{"compound": "tetragonal AlMg2LiSe4", "space_group": "I-42m", "method": "ML-r2SCAN+rVV10 and r2SCAN", "largest piezoelectric energy harvesting (PEH) figure of merit [GPa]": 1.0}
{"compound": "ZrTiO4", "space_group": "P2/c", "system": "Rh on Zr's site, in the growth that favours it most", "method": "ML-r2SCAN with HSE06 band edges", "remark": "further charges may be stable", "E_form at the VBM (q = +2) [eV]": -0.3}
{"compound": "rhombohedral Sn3MgHf2O6", "space_group": "R3m", "method": "ML-r2SCAN+U+rVV10", "net magnetization [μB/atom]": 0.00}
{"compound": "monoclinic TiNa2Se3", "space_group": "C2/m", "method": "ML-r²SCAN", "birefringence": 0.78}
{"compound": "InSb2Se4Cl", "space_group": "C2/m", "system": "(101) surface", "method": "ML-r2SCAN+rVV10", "estimated surface band gap [eV]": 1.2}
{"compound": "rhombohedral TiGa2CaO6", "space_group": "R-3", "method": "ML-r²SCAN", "estimated minimum direct band gap with spin-orbit coupling [eV]": 4.0}
{"compound": "YCu2Si4", "space_group": "I4/mmm", "method": "ML-r²SCAN", "reflectance (λ = 450 nm) [%]": 57}
{"compound": "hexagonal Sn3HfPd5", "space_group": "P63/mcm", "method": "ML-r²SCAN", "interband imaginary permittivity ε″ at 2 eV": 19}
{"compound": "B0.68Lu0.21Ge0.11O1.55 glass", "method": "ML-r2SCAN with HSE06's shift", "remark": "a learned potential made the glass; this method failed a lab check", "RI at 633 nm": 1.65}
{"compound": "monoclinic VSbO5", "space_group": "C2/c", "system": "evaluated at temperature T = 300 K", "method": "ML-r²SCAN", "phonon frequency at which cumulative κ_lat reaches 90% of the total [1/cm]": 285}
{"compound": "ErCu4Ag", "space_group": "F-43m", "method": "ML-r²SCAN", "remark": "probably metallic, and in good metals electrons carry most of the heat", "κph,min [W/m-K]": 0.79}
{"compound": "tetragonal Rh6Pt2Ru4AlMg7", "space_group": "P4mm", "method": "ML-r²SCAN", "elastic modulus c11 [GPa]": 273}